Estimates for ideal, clean interfaces

We ran surrogate r2SCAN+rVV10 on F-43m InAs(110) on Cmc21 K2Se3(100) and found that its work of separation is 0.63 J/m².

When Pnma MoGe2(100) deposited on P-6m2 WN(0001) is calculated with surrogate r2SCAN+rVV10, the work of separation is 4.38 J/m².

We ran surrogate r2SCAN+rVV10 on Fm-3m TbAs(100) deposited on I4/mmm Pa(101) and found that its work of separation is 2.35 J/m².

When Pm-3m HfRu(100) on P63/mmc Ru(0001) is calculated with surrogate r2SCAN+rVV10, the work of separation is 5.13 J/m².

When Au(001)/β-gallia-type Al2O3(100) is calculated with surrogate r2SCAN+rVV10 (remark: this method failed a lab check: a work of adhesion's change between two substrates), the work of separation is 0.54 J/m².

We ran surrogate r2SCAN+rVV10 on P-3m1 Sb2Te(0001) deposited on C2/m AlNbO4(20-1) (remark: this method failed a lab check: work of separation) and found that its work of separation is 0.24 J/m².

We ran surrogate r2SCAN+rVV10 on P63/mmc Pm(0001) deposited on R-3c Zr3O(0001) and found that its work of separation is 2.83 J/m².

We ran surrogate r2SCAN+rVV10 on Fm-3m Pt(111) deposited on I4/mcm Co2B(211) and found that its work of separation is 4.72 J/m².

We ran surrogate r2SCAN+rVV10 on P63/mmc Ru(10-11) deposited on P63/mmc Os(10-10) and found that its work of separation is 6.28 J/m².

We ran surrogate r2SCAN+rVV10 on P63/mmc Ti(10-11) on P-3m1 Ti2O(01-11) and found that its work of separation is 4.29 J/m².

We ran surrogate r2SCAN+rVV10 on Pnma NaMgF3(010) deposited on Fm-3m Cs2TeBr6(100) and found that its work of separation is 0.21 J/m².

When P-3m1 SiTe2(0001) deposited on P41212 SiO2(100) is calculated with surrogate r2SCAN+rVV10 (remark: this method failed a lab check: work of separation), the work of separation is 0.96 J/m².

When P42/mnm TaO2(100) deposited on P6/mmm YSi2(10-11) is calculated with surrogate r2SCAN+rVV10, the work of separation is 0.92 J/m².

We ran surrogate r2SCAN+rVV10 on Cmce Ga(100) deposited on I41/amd Mo2N(100) and found that its work of separation is 2.63 J/m².

When Pm-3m NbRh3(111) deposited on Fd-3m Ge(100) is calculated with surrogate r2SCAN+rVV10 (remark: this method failed a lab check: work of separation), the work of separation is 3.04 J/m².

We ran surrogate r2SCAN+rVV10 on R-3m Ti5Al2C3(0001) deposited on Pnma YCuS2(100) (remark: this method failed a lab check: work of separation) and found that its work of separation is 2.08 J/m².

We ran surrogate r2SCAN+rVV10 on Os(0001) on Ti5Si3(10−10) (Mn5Si3 structure) (remark: this method has passed no lab check, and failed one on pairs that react) and found that its work of separation is 5.52 J/m².

We ran surrogate r2SCAN+rVV10 on I4/mcm Zr2Si(101) on Pm-3m MgAu(100) and found that its work of separation is 3.01 J/m².

When P213 RuSi(110) deposited on F-43m BP(110) is calculated with surrogate r2SCAN+rVV10, the work of separation is 2.63 J/m².

When Pm-3m RuAl(110) deposited on I-43d Sc4C3(110) is calculated with surrogate r2SCAN+rVV10 (remark: this method failed a lab check: work of separation), the work of separation is 2.39 J/m².

When Hf(0001)/SrMoO4(112) is calculated with surrogate r2SCAN+rVV10 (remark: this method failed a lab check: a work of adhesion's change between two substrates), the work of separation is 2.45 J/m².

When TiAl(101)/W2C(111) is calculated with surrogate r2SCAN+rVV10 (remark: this method has passed no lab check, and failed one on pairs that react), the work of separation is 3.81 J/m².

When I41md NbAs(001) on R-3 CrI3(0001) is calculated with surrogate r2SCAN+rVV10 (remark: this method failed a lab check: work of separation), the work of separation is 1.57 J/m².

When F-43m ZnS(110) deposited on Pmc21 AlInN2(100) [wurtzite (11-20)] is calculated with surrogate r2SCAN+rVV10, the work of separation is 0.67 J/m².